# Learned estimates of DFT results for real and hypothetical materials

Calculations on zinc hexafluorogermanate (ZnGeF₆) [#148] with ML-r2SCAN+U and HSE06 yield a static dielectric constant of 5.81.
With ML-RPBE, we obtain for the (110) surface of Nb4BSe5 [C2/m] an adsorption energy of OH by RPBE of -0.22 eV.
Calculations on NiAl (110) in contact with HfSi (111) with ML-r2SCAN+rVV10 (remark: this method failed a lab check) yield a work of separation of 2.87 J/m².
With an ML model of a learned potential, we obtain for non-crystalline silicon scandium aluminum oxide (Sc/(Si+Sc+Al) = 0.2, Al/(Si+Sc+Al) = 0.14) a density of 2.49 g/cm³.
Calculations on Ca₄Sb₂O₉ [#165] with ML-r2SCAN meta-GGA yield a bulk modulus of 120 GPa.
Calculations on ScHf₃N₄ [#194] with ML-r2SCAN meta-GGA yield a resistivity at 300 K of 26.9 μΩ cm.
Calculations on Li2ZnSnS4 [I-42m] with ML-HSE06 with spin-orbit coupling where it matters, over all directions yield a mean electron effective mass of 0.35 electron masses.
Calculations on the AlAs–InSb heterointerface, strained to AlAs (001) with ML-HSE06 + spin-orbit coupling (remark: this method failed a lab check) yield an electron barrier from the first layer into the second of -0.44 eV.
With ML-HSE06 + spin-orbit coupling, we obtain for the Al₀.₃₇₅Ga₀.₆₂₅As–Ge heterointerface, strained to GaAs (001) (remark: this method failed a lab check) an electron barrier from the first layer into the second of -0.25 eV.
With ML-r2SCAN meta-GGA, we obtain for TiAl₆Zn₂Fe₂Ni [#216] a resistivity at 300 K of 61 μΩ cm.
Calculations on Pm2Ge2O7 [Fd-3m] with ML-r2SCAN meta-GGA (remark: 4f levels left out) yield an estimated band gap of 3.56 eV.
Calculations on I4/mmm TiAl3(001) on Fm-3m K2O(110) with ML-r2SCAN+rVV10 with HSE06 band edges (remark: this method failed a lab check) yield an electron barrier of 0.35 eV.